Estimates for ideal, clean interfaces

With ML-estimated r2SCAN+rVV10, we obtain for a SmRh(111) [Pm-3m]/Ag2BaS2(10-11) [P-3m1] junction (remark: this method failed a lab check: work of separation) a work of separation of 1.7 J/m².
With ML-estimated r2SCAN+rVV10, we obtain for a Nb3Sn(100) [Pm-3n]/BaMoO3(110) [Pm-3m] junction a work of separation of 2.1 J/m².
Calculations on a Zr5Te6(10-10) [P-3m1]/PdSi(011) [Pnma] junction with ML-estimated r2SCAN+rVV10 yield a work of separation of 1.3 J/m².
Calculations on a W(110) [Pm-3n]/Ti(10-10) [P63/mmc] junction with ML-estimated r2SCAN+rVV10 yield a work of separation of 5.2 J/m².
With ML-estimated r2SCAN+rVV10, we obtain for a Ta4AlC3(0001) [P63/mmc]/Pd7Se4(110) [P21212] junction a work of separation of 3.8 J/m².
Calculations on Fm-3m Pd(100) on Pmc21 ScAlN2(100) [wurtzite (11-20)] with ML-estimated r2SCAN+rVV10 (remark: this method failed a lab check: work of separation) yield a work of separation of 2.4 J/m².
Calculations on a ZrSe3(001) [P21/m]/Cs2ZrCl6(110) [Fm-3m] junction with ML-estimated r2SCAN+rVV10 yield a work of separation of 0.2 J/m².
Calculations on a LaMg2(111) [Fd-3m]/CuI(110) [F-43m] junction with ML-estimated r2SCAN+rVV10 (remark: this method failed a lab check: work of separation) yield a work of separation of 1.4 J/m².